Approximate values from a learned model (not first-principles results):

ML-r2SCAN with HSE06's shift gives amorphous Hf76Sn24 oxide (remark: a learned potential made the glass; this method failed a lab check) a predicted Tauc bandgap Eg of 4.45 eV. ML-r2SCAN with HSE06's shift gives Si0.61K0.28Ge0.11O1.58 glass (remark: a learned potential made the glass; this method failed a lab check) a predicted Tauc bandgap Eg of 5.65 eV. ML-r2SCAN with HSE06's shift gives Ge38In32Se30 glass (remark: a learned potential made the glass; this method failed a lab check) a predicted Tauc bandgap Eg of 0.34 eV. ML-r2SCAN with HSE06's shift predicts that Ge0.72Nb0.28O2.14 glass (remark: a learned potential made the glass; this method failed a lab check) has a predicted Tauc bandgap Eg of 4.79 eV. ML-r2SCAN with HSE06's shift gives Ta0.45Si0.31P0.16Zr0.08O2.305 glass (remark: a learned potential made the glass; this method failed a lab check) a predicted Tauc bandgap Eg of 5.01 eV. ML-r2SCAN with HSE06's shift predicts that Ge11Si28Te61 glass (remark: a learned potential made the glass; this method failed a lab check) has a predicted Tauc bandgap Eg of 0.99 eV. ML-r2SCAN with HSE06's shift predicts that amorphous Ba36Si30Nb22Cu12 oxide (remark: a learned potential made the glass; this method failed a lab check) has a predicted Tauc bandgap Eg of 4.50 eV. ML-r2SCAN with HSE06's shift predicts that Ta0.55La0.33Hf0.12O2.11 glass (remark: a learned potential made the glass; this method failed a lab check) has a predicted Tauc bandgap Eg of 4.97 eV. ML-r2SCAN with HSE06's shift gives La0.66Al0.34O1.5 glass (remark: a learned potential made the glass; this method failed a lab check) a predicted Tauc bandgap Eg of 5.34 eV. ML-r2SCAN with HSE06's shift gives Ca0.43Ta0.36Si0.21O1.75 glass (remark: a learned potential made the glass; this method failed a lab check) a predicted Tauc bandgap Eg of 5.21 eV. ML-r2SCAN with HSE06's shift gives Ta0.86B0.1Ca0.04O2.34 glass (remark: a learned potential made the glass; this method failed a lab check) a predicted Tauc bandgap Eg of 4.70 eV. ML-r2SCAN with HSE06's shift predicts that Ga0.42Si0.31Al0.27O1.655 glass (remark: a learned potential made the glass; this method failed a lab check) has a predicted Tauc bandgap Eg of 4.46 eV. ML-r2SCAN with HSE06's shift predicts that amorphous Sc40Ge31W24In5 oxide (remark: a learned potential made the glass; this method failed a lab check) has a predicted Tauc bandgap Eg of 4.45 eV. ML-r2SCAN with HSE06's shift gives Nb32Sb20Te48 glass (remark: a learned potential made the glass; this method failed a lab check) a predicted Tauc bandgap Eg of 1.33 eV. ML-r2SCAN with HSE06's shift predicts that Si0.72Ba0.28OxNy glass (N/(N+O) = 0.5) (remark: a learned potential made the glass; this method failed a lab check) has a predicted Tauc bandgap Eg of 4.50 eV. ML-r2SCAN with HSE06's shift gives amorphous B46K28Si26 oxide (remark: a learned potential made the glass; this method failed a lab check) a predicted Tauc bandgap Eg of 6.69 eV. ML-r2SCAN with HSE06's shift predicts that Zn0.65Ge0.28W0.07O1.42 glass (remark: a learned potential made the glass; this method failed a lab check) has a predicted Tauc bandgap Eg of 3.38 eV. ML-r2SCAN with HSE06's shift predicts that amorphous Si97Fe3 oxide (remark: a learned potential made the glass; this method failed a lab check) has a predicted Tauc bandgap Eg of 6.48 eV. ML-r2SCAN with HSE06's shift gives Ge0.67Sc0.33OxNy glass (N/(N+O) = 0.33) (remark: a learned potential made the glass; this method failed a lab check) a predicted Tauc bandgap Eg of 3.80 eV. ML-r2SCAN with HSE06's shift gives In17S21Se56Te6 glass (remark: a learned potential made the glass; this method failed a lab check) a predicted Tauc bandgap Eg of 1.24 eV. ML-r2SCAN with HSE06's shift predicts that Si0.52B0.39Ca0.09O1.715 glass (remark: a learned potential made the glass; this method failed a lab check) has a predicted Tauc bandgap Eg of 7.43 eV. ML-r2SCAN with HSE06's shift predicts that Hf0.72Mg0.28OxNy glass (N/(N+O) = 0.34) (remark: a learned potential made the glass; this method failed a lab check) has a predicted Tauc bandgap Eg of 3.67 eV. ML-r2SCAN with HSE06's shift gives Ge47In11Se30Te12 glass (remark: a learned potential made the glass; this method failed a lab check) a predicted Tauc bandgap Eg of 0.43 eV. ML-r2SCAN with HSE06's shift gives La0.52Ti0.25Zn0.23O1.51 glass (remark: a learned potential made the glass; this method failed a lab check) a predicted Tauc bandgap Eg of 4.52 eV.